Compound, Symmetry, System, Theory, Conduction band minimum below the vacuum level [eV]
ZnTiN2, I41/amd, "(105) surface, from the bulk band edges", ML-HSE06, 3.60
HfPoO4, I41md, "(100) surface, from the bulk band edges", ML-HSE06, 3.68
ThTiPbO6 (thorium titanium lead oxide), P4/nbm, "(001)-oriented surface, from the bulk band edges", ML-r2SCAN, 4.68
MgBe2Zn2Te5 (magnesium beryllium zinc telluride), P-1, "(100)-oriented surface, from the bulk band edges", ML-HSE06, 2.94
Be4MoO7 (beryllium molybdenum oxide), F-43m, "(210)-oriented surface, from the bulk band edges", ML-HSE06, 4.96
YSc(PO4)2, P-3m1, "(10-11) surface, from the bulk band edges", ML-HSE06, 2.88
LaZn2PN4(102) surface, I-42m, from the bulk band edges, ML-HSE06, 1.80
SrCoP2O7, P-1, "(100) surface, from the bulk band edges", ML-HSE06, 2.45
AuMn4O8 (gold manganese oxide), C2/m, "(110)-oriented surface, from the bulk band edges", ML-r²SCAN+U, 5.26
Ca2SeS, Pmmn, "(001) surface, from the bulk band edges", ML-r²SCAN+rVV10, 2.46
Ca5Sb8 (calcium antimonide), C2/m, "(10-1)-oriented surface, from the bulk band edges", ML-r2SCAN, 3.65
ZnAl4As4S(11-20) surface, R3m, from the bulk band edges, ML-HSE06, 3.60
C6H4N2S3(33-1) surface, Cc, from the bulk band edges, ML-r²SCAN+rVV10, 3.21
Sn4O3S, Pm, "(102) surface, from the bulk band edges", ML-r²SCAN+rVV10, 3.55
Mg4Nb2O9 (magnesium niobium oxide), P-3m1, "(01-12)-oriented surface, from the bulk band edges", ML-r2SCAN, 2.60
Mg2HgZnS4 (magnesium mercury zinc sulfide), I-42m, "(102)-oriented surface, from the bulk band edges", ML-r2SCAN, 4.23